Estimates, from a fitted model

# ML-estimated band gap E_g [electron-volts]; ML-estimated static relative permittivity; ML-estimated bulk modulus B [GPa]
Co0.28Cu0.72TiO3 [No. 148] is 1.98 43.9 180
Ba2Si2PbS6O is 2.92 14.7 40
SbAsS2Te is 1.05 95 31
Na2Cd3Ge2S8 is 2.87 9.2 33
RbSmGeS4 is 3.14 10.9 26
Tl6S0.04Se0.96O6 [No. 148] is 2.41 18.4 31
Y0.4Hf0.6O1.94 is 5.05 24.9 170
Sm2MnNiO5.7S0.3 is 2.05 18.0 160
Cs1.9Tl0.1PdCl4I2 is 1.55 8.9 14
Cu2HgPSe4 is 1.36 14.4 62
Cr7.5As3.2Er0.8Br6 is 1.30 10.2 39
FeCu3Bi3S6Br5 is 0.88 18.1 33
CuB2H2O3 is 3.28 5.6 40
Rb2Co3H6S3O16 is 3.76 6.2 39
Ba3Sr4Fe3O9F5 is 2.34 15.5 90
KNb3Te1.9W0.1O12 is 3.46 43.5 70